Machine-learning estimates, not calculations

Formula  Space group  Case  Functional  Remark  Result
4H-silicon carbide  P6₃mc  complex of Se on the Si site and a C vacancy  ML-predicted DFT-HSE06  shallow levels aren't counted  (+2/+3) thermodynamic transition level below the conduction band edge 3.04 eV
baddeleyite (zirconium dioxide)  -  complex of Y on the Zr site and Li in an interstitial position  surrogate DFT-HSE06  shallow levels aren't counted  (-1/0) thermodynamic transition level below the conduction band edge 0.01 eV
rhombohedral perovskite LAO  -  complex of Re on the Al site and Y on the La site  ML-DFT-HSE06  shallow levels aren't counted  (-1/0) thermodynamic transition level below the conduction band edge 0.67 eV
wurtzite zinc oxide  -  complex of C on the Zn site and C on the Zn site  estimated DFT-HSE06  shallow levels aren't counted  (+1/+2) thermodynamic transition level below the conduction band edge 0.5 eV